Machine-learning estimates for known or invented materials.

crystal, space group, case, method, remark, result
a-N66Si34 (mass density 2.624 g cm⁻³), -, -, ML-DFT-r2SCAN, a learned potential made the glass, zero-frequency dielectric constant 7.7
Li4Ga2N, No. 227, (210) surface, an ML model of the study of adsorption in HSE06+D4 (starting from r2SCAN's structures), -, energy of adsorption of hydrogen from D4-corrected HSE06 -0.68 eV
crystalline Sr3MgN4 on amorphous Al2O3, -, -, ML-DFT-r2SCAN, a learned potential made the glass; this method failed a lab check, effective work function (EWF) 3.41 eV
Ba3Ca3La2N6, No. 194, -, ML-DFT-r2SCAN, without LO-TO splitting, highest Γ-point phonon frequency 543 cm⁻¹